Machine-learning estimates, not calculations

| Compound | Space group | Case | Theory | Result |
|---|---|---|---|---|
| rutile germanium dioxide | P4₂/mnm | interstitial Cu next to substitutional Si on the Ge site | ML-HSE | binding energy (positive if they attract) (Si_Ge(0) + Cu_i(+3) → Si_Ge–Cu_i(+3)) 0.19 eV |
| anatase titanium dioxide | - | interstitial F next to substitutional Sc on the Ti site | surrogate HSE | binding energy (positive if they attract) (Fermi level at mid-gap) 0.11 eV |
| alpha-Al2O3 | R-3c | Te on O's site next to interstitial Cr | ML-predicted HSE | binding energy (positive if they attract) (Te_O(0) + Cr_i(-1) → Te_O–Cr_i(-1)) 0.81 eV |
| diamond-cubic Ge | Fd-3m | S on Ge's site next to interstitial K | ML-predicted HSE | binding energy (positive if they attract) (S_Ge(0) + K_i(+1) → S_Ge–K_i(+1)) 0.69 eV |